Estimated by a model fitted to DFT

With ML-estimated r2SCAN+rVV10, we obtain for AgInSe2(110) (I-42d) with an Au(111) (Fm-3m) overlayer (remark: this method failed a lab check: work of separation) a work of separation of 0.9 J/m².
Calculations on Sb2S3(100) (Pnma) with a Pd3Sn(110) (Pm-3m) overlayer with ML-estimated r2SCAN+rVV10 (remark: this method failed a lab check: work of separation) yield a work of separation of 1.4 J/m².
With ML-estimated r2SCAN+rVV10, we obtain for Co(0001) on top of Ta2Si(112) (remark: this method has passed no lab check, and failed one on pairs that react) a work of separation of 4.4 J/m².
With ML-estimated r2SCAN+rVV10, we obtain for Fm-3m ErSb(100) on Cmcm ZrGe2(010) a work of separation of 1.7 J/m².